Estimates, from a fitted model

# ML-estimated fundamental band gap [eV]; ML-estimated Debye temperature [K]; ML-estimated melting point T_m [kelvins]; ML-estimated ε_∞; ML-estimated elastic modulus E [GPa]
InAl2N3 | 3.52 641 2172 4.74 250
TaGdN2O | 1.96 429 2300 9.0 310
Nb5CsSe2O17 | 3.34 350 1299 4.44 100
LaOBr0.3I0.7 | 4.90 207 1641 4.41 56
ReTeSe | 0.80 244 1631 15.7 110
GdYO3 | 5.80 438 2485 4.04 180
InLaTb4S9 (Aea2) | 2.13 283 1652 7.0 90
SrLi0.6HoAg0.4S3 | 2.85 285 1602 5.3 80
Pb2LiBr5 | 3.51 130 692 4.82 22
CsLu0.15In0.85Te2 | 1.81 118 1052 5.5 21
Pb0.4Ca0.3Sr0.3Mo0.9W0.1O4 | 3.49 307 1460 4.27 80
Cs2Ag4Se3 | 1.10 146 1041 6.7 31
Be3As2 (Ia-3) | 1.35 506 1788 9.2 140
GaSb0.22As0.78 | 0.94 320 1283 12.0 100
In2BaTe4 | 1.52 152 1159 7.3 34
Ga1.8O3Sn0.2 | 4.80 535 1785 3.57 210
Al1.6La0.4ZnS4 | 3.35 351 1410 5.6 80
Sc3LuS6 | 1.99 347 1810 7.0 100
V2RbI3O13 | 2.25 260 768 4.30 51
Ba2LaInSe5 | 2.31 205 1464 6.0 55
Tl2KVSe4 | 1.43 132 863 6.9 21
Ru4Pd3Ca6BaO18 | 0.78 392 1712 6.8 140
AgAsH2O3 (P2_1/c) | 3.54 222 548 3.33 28
PbAlO2Cl | 4.03 267 1219 3.81 71